Surrogate-model predictions

According to surrogate HSE06 hybrid DFT, the La_Hf–Te_O complex in o-HfO2 in No. 29 has an Eb (> 0 is attractive) for (La_Hf-Te_O)^+ formed from La_Hf^- + Te_O^2+ of 0.97 eV.
At the surrogate HSE06 hybrid DFT level, Ge on W's site next to interstitial C in 2H-WS2 in P63/mmc shows an Eb (> 0 is attractive) for neutral pair from neutral constituents of 3.05 eV.
According to ML-HSE06 hybrid DFT, the Ca_Ga–Ga_Sb complex in GaSb has an Eb (> 0 is attractive) for (Ca_Ga-Ga_Sb)^0 formed from Ca_Ga^- + Ga_Sb^0 + h⁺ of 0.52 eV.
At the ML-predicted HSE06 hybrid DFT level, the C_Se–Cu_i complex in 2H-WSe2 shows an Eb (> 0 is attractive) for (C_Se-Cu_i)^- formed from C_Se^2- + Cu_i^+ of 1.65 eV.
According to ML-estimated HSE06 hybrid DFT, Be on Sr's site next to Hf on Ti's site in tetragonal SrTiO3 in I4/mcm has an Eb (> 0 is attractive) for (Be_Sr-Hf_Ti)^+ formed from Be_Sr^+ + Hf_Ti^0 of 0.08 eV.
According to ML-HSE06 hybrid DFT, the Sb_Ge–Fe_i complex in Ge has an Eb (> 0 is attractive) for neutral pair from neutral constituents of 0.02 eV.
At the surrogate HSE06 hybrid DFT level, the In_La–Y_La complex in hexagonal La2O3 in No. 164 shows an Eb (> 0 is attractive) for neutral pair from neutral constituents of 0.13 eV.
According to ML-HSE06 hybrid DFT, the Mn_Al–Co_i complex in AlN has an Eb (> 0 is attractive) for (Mn_Al-Co_i)^2+ formed from Mn_Al^0 + Co_i^2+ of 0.72 eV.
At the ML-HSE06 hybrid DFT level, the Be_Si–Sn_Zr complex in ZrSiO4 in No. 141 shows an Eb (> 0 is attractive) for (Be_Si-Sn_Zr)^2+ formed from Be_Si^+ + Sn_Zr^+ of 0.2 eV.
According to estimated HSE06 hybrid DFT, the As_Te–Te_i complex in ZnTe has an Eb (> 0 is attractive) for (As_Te-Te_i)^+ formed from As_Te^- + Te_i^2+ of 1.16 eV.
At the surrogate HSE06 hybrid DFT level, the Ca_Zn–Ti_Zn complex in ZnO shows an Eb (> 0 is attractive) for EF at the CBM of 0.08 eV.
At the estimated HSE06 hybrid DFT level, the Cl_i–O_i complex in fluorite CaF2 shows an Eb (> 0 is attractive) for (Cl_i-O_i)^2- formed from Cl_i^- + O_i^- of 0.15 eV.
At the ML-predicted HSE06 hybrid DFT level, the Sr_La–Cr_i complex in rhombohedral LaAlO3 in No. 167 shows an Eb (> 0 is attractive) for (Sr_La-Cr_i)^- formed from Sr_La^- + Cr_i^0 of 0.21 eV.
According to estimated HSE06 hybrid DFT, Be on Si's site next to N on O's site in alpha-quartz SiO2 in P3221 has an Eb (> 0 is attractive) for neutral pair from neutral constituents of 2.83 eV.
According to ML-predicted HSE06 hybrid DFT, the Li_Al–Sn_Al complex in alpha-Al2O3 in No. 167 has an Eb (> 0 is attractive) for (Li_Al-Sn_Al)^3- formed from Li_Al^2- + Sn_Al^- of -0.57 eV.
At the ML-estimated HSE06 hybrid DFT level, Br on Te's site next to Sn on Cd's site in zinc-blende CdTe in F-43m shows an Eb (> 0 is attractive) for (Br_Te-Sn_Cd)^+ formed from Br_Te^+ + Sn_Cd^0 of 0.52 eV.
According to ML-HSE06 hybrid DFT, the Sc_In–Sn_Ga complex in InGaZnO4 in No. 10 (atomically ordered alloy) has an Eb (> 0 is attractive) for neutral pair from neutral constituents of 0.05 eV.
According to ML-estimated HSE06 hybrid DFT, the W_Si–Fe_i complex in zircon-type HfSiO4 has an Eb (> 0 is attractive) for (W_Si-Fe_i)^0 formed from W_Si^0 + Fe_i^0 of 0.9 eV.
At the ML-estimated HSE06 hybrid DFT level, the Zr_Be–Cu_i complex in α-BeO shows an Eb (> 0 is attractive) for EF at midgap of -1.02 eV.
At the surrogate HSE06 hybrid DFT level, the Se_N–Cr_i complex in GaN shows an Eb (> 0 is attractive) for neutral pair from neutral constituents of 0.19 eV.
According to surrogate HSE06 hybrid DFT, Li on B's site next to a vacancy of N in h-BN in P63/mmc has an Eb (> 0 is attractive) for (Li_B-V_N)^- formed from Li_B^2- + V_N^+ of 5.33 eV.
At the ML-HSE06 hybrid DFT level, the As_P–Se_P complex in InP shows an Eb (> 0 is attractive) for (As_P-Se_P)^+ formed from As_P^0 + Se_P^+ of -0.04 eV.
According to ML-predicted HSE06 hybrid DFT, the Li_Ge–V_O complex in rutile GeO2 in No. 136 has an Eb (> 0 is attractive) for neutral pair from neutral constituents of 5.73 eV.
At the surrogate HSE06 hybrid DFT level, the Ba_Zr–Sr_Zr complex in baddeleyite (ZrO2) shows an Eb (> 0 is attractive) for neutral pair from neutral constituents of 1.54 eV.
According to surrogate HSE06 hybrid DFT, the Cl_C–Mn_i complex in 4H-SiC in No. 186 has an Eb (> 0 is attractive) for EF at the VBM of -2.62 eV.
According to estimated HSE06 hybrid DFT, the H_i–Mn_i complex in Si has an Eb (> 0 is attractive) for (H_i-Mn_i)^+ formed from H_i^0 + Mn_i^+ of 1.93 eV.
According to ML-estimated HSE06 hybrid DFT, the F_O–Hf_Si complex in sinoite (Si2N2O) has an Eb (> 0 is attractive) for (F_O-Hf_Si)^3- formed from F_O^- + Hf_Si^2- of 0.35 eV.
At the estimated HSE06 hybrid DFT level, F on O's site next to K on Cu's site in Cu2O in Pn-3m shows an Eb (> 0 is attractive) for (F_O-K_Cu)^0 formed from F_O^0 + K_Cu^0 of 0.75 eV.
According to ML-estimated HSE06 hybrid DFT, O on S's site next to interstitial Be in 2H-MoS2 in P63/mmc has an Eb (> 0 is attractive) for (O_S-Be_i)^2+ formed from O_S^0 + Be_i^2+ of 0.39 eV.
At the estimated HSE06 hybrid DFT level, the Al_Si–As_Si complex in β-Si3N4 shows an Eb (> 0 is attractive) for (Al_Si-As_Si)^2- formed from Al_Si^- + As_Si^- of -0.39 eV.
At the estimated HSE06 hybrid DFT level, Fe on Zr's site next to interstitial K in HfZrO4 in Pc (an ordered alloy) shows an Eb (> 0 is attractive) for (Fe_Zr-K_i)^2- formed from Fe_Zr^3- + K_i^+ of 1.16 eV.
According to estimated HSE06 hybrid DFT, the Ag_B–As_B complex in cubic BAs in No. 216 has an Eb (> 0 is attractive) for (Ag_B-As_B)^2+ formed from Ag_B^0 + As_B^2+ of 0.42 eV.